Machine-learning estimates, not calculations

| crystal | space group | case | theory | result |
|---|---|---|---|---|
| GaAs | F-43m | C on the As site paired with a As vacancy in the -1 charge state, zinc-blende | ML-estimated r2SCAN | activation energy for migration 2.44 eV |
| 3C-SiC | - | F_Si with a neighbouring V_Si with charge -1 | ML-HSE06 | activation energy for migration 6.13 eV |
| ZrO2 | P42/nmc | La migration by the interstitial mechanism, tetragonal, charge +3 | estimated r2SCAN | migration energy 2.42 eV |
| Ge | Fd-3m | -1 state of Ge-site Nb with an adjacent Ge vacancy, diamond-cubic | ML-predicted r2SCAN | hopping barrier for long-range diffusion 1.72 eV |